Estimated by a model fitted to DFT

- wurtzite AlN (space group P63mc), complex of Ti on the Al site and a Cr interstitial: ML-HSE06 (remark: shallow levels aren't counted) energy of the +3/+2 transition above the valence band top 1.09 eV
- Cu2O (space group Pn-3m), C_O-Te_O pair: surrogate HSE06 binding energy (positive if they attract) (Fermi level at the conduction band's bottom) 0.34 eV
- rutile SnO2 (space group P42/mnm), titanium on the tin site next to an extra, interstitial manganese atom: ML-estimated HSE06 (remark: shallow levels aren't counted) ε(+3/+2) measured down from the conduction band edge 1.47 eV
- ZnTe, interstitial S [-2], zinc-blende: ML-predicted r2SCAN migration barrier 1.02 eV
- bulk 2H-WS2, complex of Sn in place of one W atom and a Be interstitial: estimated HSE06 binding energy when E_F lies at mid-gap 2.24 eV
- diamond (C), B_C-N_i pair: ML-estimated HSE06 (remark: shallow levels aren't counted) transition level above valence band (+1/0) 0.14 eV
- 4H-SiC, scandium in place of one silicon atom paired with interstitial beryllium: ML-HSE06 binding energy for Sc_Si(-1) + Be_i(+2) → Sc_Si–Be_i(+1) 1.96 eV
- polar orthorhombic HfO2, Lu in place of one Hf atom paired with Sc replacing a Hf atom: estimated HSE06 stabilization energy of the pair in Lu_Hf(+1) + Sc_Hf(+1) → Lu_Hf–Sc_Hf(+2) 0.82 eV